These calculated values have been blurred a little, so none is exact.

With exchange and correlation described by approximate r2SCAN meta-GGA, the lowest energy found relative to the nearest-neighbour configuration for defects 4.54 Å apart in charge state -2 for In on Hf's site next to Lu on Hf's site in monoclinic HfO2 (P21/c) is -0.17 eV.
With approximate HSE06 hybrid DFT, the migration barrier within the (0 0 1) plane for diffusion of the N_O-V_O complex in wurtzite BeO (q=-1) (remark: At the highest saddle the closed shell isn't the lowest electronic state) is 5.63 eV.
Our approximate HSE06 hybrid DFT estimate of the metastable trap level Et − Ev (+/0) for the Zr_Hf-Cu_i associate in monoclinic HfO2 is about 4.8 eV.
The approximate HSE06 hybrid DFT pair binding energy for neutral defects (isolated defects minus complex) for In on Hf's site next to interstitial Cu in monoclinic HfO2 (P21/c) is about 5.11 eV.
For reference, the approximate HSE06 hybrid DFT migration barrier for 3D percolation for migration of the vanadium interstitial in bixbyite Sc2O3 (q=+2, unpaired electrons: 3) is about 2.2 eV.
For the conduction-band edge of PtS2 above that of PtSSe for a PtS2/PtSSe van der Waals heterostructure, the approximate r2SCAN+rVV10 with HSE06 band edges value is -0.34 eV.
Approximate r2SCAN+rVV10 with HSE06 band edges predicts the valence-band edge of Ba2PbO4 above that of SiC for I4/mmm Ba2PbO4(001) on F-43m SiC(100) to be -1.5 eV.
The approximate HSE06 hybrid DFT functional places the pair binding energy for neutral defects (isolated defects minus complex) for the C_O-Lu_Hf associate in m-HfO2 at about 3.09 eV.
If approximate r2SCAN meta-GGA is used for migration of the chlorine interstitial in α-quartz GeO2 (q=-1), the resulting energy barrier for migration along [0 0 1] is about 0.1 eV.
Result for the N_O-Si_Y associate in cubic Y2O3 (Ia-3), approximate HSE06 hybrid DFT level, trap level Et − Ev (3+/2+): about 1.93 eV.
Turning to the Sc_Hf-H_i associate in monoclinic HfZrO4 (hafnium zirconium oxide) (Pc, ordered arrangement of the alloy atoms), the approximate r2SCAN meta-GGA pair binding energy for (Sc_Hf-H_i)• from Sc_Hf× + H_i• (isolated defects minus complex) amounts to 0.44 eV.
